# Approximate values from a learned model for known or invented materials

thallium indium telluride(0001) surface (#164)
functional: ML-r2SCAN
vacuum work function: 3.56 eV

Ni12AlB5 (#71)
functional: ML-r2SCAN
bulk modulus B: 245 GPa

LiBeGaFe8GeB8 (#123)
functional: ML-r2SCAN
electron-phonon resistivity at 300 K: 37.7 μΩ-cm

FeCo6Al3 (#11)
functional: ML-r2SCAN
bulk modulus B: 193 GPa

bilayer WSSe
functional: ML-r²SCAN+rVV10
remark: this method failed a lab check
separation work: 0.353 J/m^2

bilayer SnRhTe4
functional: ML-r²SCAN+rVV10
remark: this method failed a lab check
separation work: 0.534 J/m^2

Ca2Mg3Hg2As18 (#44)
functional: ML-r²SCAN+rVV10
remark: without LO-TO splitting
highest phonon wavenumber at q = 0 (without LO–TO splitting): 298 cm-1

Ca2V4Si5Au2 (Ama2), Au and Si on each other's sites, charge: 0
functional: ML-r2SCAN
formation energy of a close antisite pair: 0.77 eV